At the ML-r²SCAN level, intermetallic Pt8Ga2Al (#12) shows an absorptive part of the interband relative permittivity at 2 eV of 22.
According to ML-r2SCAN+rVV10, Sc4In2N (scandium indium nitride) (#139) has an absorptive part of the interband relative permittivity at 2 eV of 15.
At the ML-r²SCAN level, La3Si2Cu4 (#12) shows an absorptive part of the interband relative permittivity at 2 eV of 14.
According to ML-r²SCAN, Ca3Ag2Al (Fd-3m) has an absorptive part of the interband relative permittivity at 2 eV of 10.
According to ML-r²SCAN, Tb2HfB6 (terbium hafnium boride) (#55) has an absorptive part of the interband relative permittivity at 2 eV of 12.
At the ML-r²SCAN level, Y3Ti14Co6Ge3C12 (#146) shows an absorptive part of the interband relative permittivity at 2 eV of 20.
According to ML-r²SCAN, intermetallic Ni3CuBi (#221) has an absorptive part of the interband relative permittivity at 2 eV of 16.
At the ML-r²SCAN level, Hf2Co2Ni3As5 (hafnium cobalt nickel arsenide) (#11) shows an absorptive part of the interband relative permittivity at 2 eV of 20.
According to ML-r²SCAN, Ti10RuSiSb4 (I422) has an absorptive part of the interband relative permittivity at 2 eV of 16.
At the ML-r²SCAN level, Ba7Ag6Ge10Pd (#65) shows an absorptive part of the interband relative permittivity at 2 eV of 12.
According to ML-r²SCAN, Zr5BeSb3 (zirconium beryllium antimonide) (#193) has an absorptive part of the interband relative permittivity at 2 eV of 20.
At the ML-r²SCAN level, Rh8InGa5 (I-4) shows an absorptive part of the interband relative permittivity at 2 eV of 22.